Machine-learning estimates, not calculations

C (space group Fd-3m), Cr on the C site beside As at a C site; ML-predicted HSE06 (remark: shallow levels aren't counted); transition level below conduction band (+2/+1): 4.32 eV
rhombohedral perovskite LaAlO3, complex of P at an Al site and substitutional Sb on the La sublattice; surrogate HSE06 (remark: shallow levels aren't counted); +2/0 transition level relative to the CBM (downward): 1.12 eV
α-quartz SiO2 (space group P3221), nearest-neighbour pair of the Ba_Si substitutional defect and a single F atom replacing O; ML-predicted HSE06 (remark: shallow levels aren't counted); energy of the 0/-1 transition below the conduction band bottom: 5.49 eV
hexagonal La2O3, one Na atom in an interstitial position and the Mg-on-La substitution side by side; surrogate HSE06 (remark: shallow levels aren't counted); ε(+1/0) measured down from the conduction band edge: 4.63 eV
2H-WS2 (space group P63/mmc), K_W-Te_S complex; estimated HSE06 (remark: shallow levels aren't counted); -1/-2 level below the conduction band minimum: 0.52 eV
HfZrO4 (space group Pc), nearest-neighbor pair of P substituting for Hf and N in place of one O atom, an ordered alloy; estimated HSE06 (remark: shallow levels aren't counted); +2/0 level below the conduction band minimum: 3.64 eV
β-Ga2O3 (space group C2/m), Re_Ga substitution paired with a N atom at an interstitial site; ML-estimated HSE06 (remark: shallow levels aren't counted); transition level below conduction band (+2/+1): 2.05 eV
4H-SiC, complex of a P_Si substitution and a Cu atom at an interstitial site; surrogate HSE06 (remark: shallow levels aren't counted); +2/+1 thermodynamic level below the CBM: 1.12 eV
anatase (TiO2), single Cl interstitial with interstitial Ni as its nearest neighbour; ML-predicted HSE06 (remark: shallow levels aren't counted); transition level below conduction band (+1/0): 0.52 eV
beta-Si3N4, complex of Ag on the Si site and interstitial H; ML-estimated HSE06 (remark: shallow levels aren't counted); depth of the -1/-2 level below the CBM: 3.64 eV
bixbyite In2O3 (space group Ia-3), first-neighbour pair formed by an extra Ni atom between lattice sites and an extra Li atom between lattice sites; surrogate HSE06 (remark: shallow levels aren't counted); +2/+1 transition level relative to the CBM (downward): 0.59 eV
zinc-blende GaP (space group F-43m), rhenium on the gallium site next to a manganese interstitial; ML-estimated HSE06 (remark: shallow levels aren't counted); depth of the +2/+1 level below the CBM: 1.8 eV
germanium, interstitial Cr atom paired with Te at a site normally held by Ge at nearest-neighbour distance; estimated HSE06 (remark: shallow levels aren't counted); +2/+1 level below the conduction band minimum: 0.14 eV